# A fitted model's guesses (not calculations)

With ML-DFT (r2SCAN), we obtain for a neutral Fe vacancy defect (v_Fe) in Fe3 Mn1 Sc4 (P4/mmm) (Fe-rich) an energy of formation of 0.52 eV.
Calculations on a neutral Ho vacancy defect (v_Ho) in F11 Ho7 O5 (C2) (Ho-rich) with ML-DFT (r2SCAN) yield an energy of formation of 14.68 eV.
With ML-DFT (r2SCAN), we obtain for a neutral vanadium vacancy defect (Va_V) in trisodium vanadate (C2/c) (V-rich) an energy of formation of 12.71 eV.
Calculations on a neutral O vacancy defect (v_O) in Ba9 Ca17 Mg1 O27 (P3m1) (O-rich) with ML-DFT (r2SCAN) yield an energy of formation of 6.31 eV.
With ML-DFT (r2SCAN), we obtain for a neutral Ir vacancy defect (v_Ir) in Ge2 Ir1 Pd1 (Pmn21) (Ir-rich) an energy of formation of 1.95 eV.
Calculations on a neutral Te vacancy defect (v_Te) in Cd1 Te5 Zn4 (I-4m2) (Te-rich) with ML-hybrid DFT (HSE06) yield an energy of formation of 2.70 eV.
Calculations on a neutral Sr vacancy defect (v_Sr) in distrontium iridium tetroxide (I41/acd) (Sr-rich) with ML-DFT (r2SCAN) yield an energy of formation of 6.01 eV.
Calculations on a neutral O vacancy in Ba2Al6O11 (Pnnm) (O-rich) with ML-DFT (r2SCAN) yield an energy of formation of 6.59 eV.
With ML-DFT (r2SCAN), we obtain for a neutral O vacancy defect (v_O) in H4 Mg3 O1 (P-3m1) (O-rich) an energy of formation of 5.85 eV.
Calculations on a neutral Ti vacancy in Ti2ON2 (P1) (Ti-rich) with ML-DFT (r2SCAN) yield an energy of formation of 8.03 eV.
With ML-r²SCAN+rVV10, we obtain for a neutral S vacancy defect (v_S) in barium thiosilicate (P21/m) (S-rich) an energy of formation of 3.12 eV.
With ML-DFT (r2SCAN), we obtain for a neutral Ga vacancy defect (v_Ga) in Ga1 Pt1 (P63/mmc) (Ga-rich) an energy of formation of 2.39 eV.
With ML-hybrid DFT (HSE06), we obtain for a neutral O vacancy defect (v_O) in Er2 O2 Te1 (C2/c) (O-rich) an energy of formation of 6.52 eV.
Calculations on a neutral Se vacancy defect (v_Se) in Cs1 Pd1 Rb1 Se2 (Imm2) (Se-rich) with ML-HSE06+D3 yield an energy of formation of 2.71 eV.
Calculations on a neutral La vacancy defect (v_La) in La1 Sc5 Zn4 (P4/mmm) (La-rich) with ML-DFT (r2SCAN) yield an energy of formation of 1.60 eV.
With ML-DFT (r2SCAN), we obtain for a neutral Pt vacancy defect (v_Pt) in N1 Pt7 (P-6m2) (Pt-rich) an energy of formation of 0.03 eV.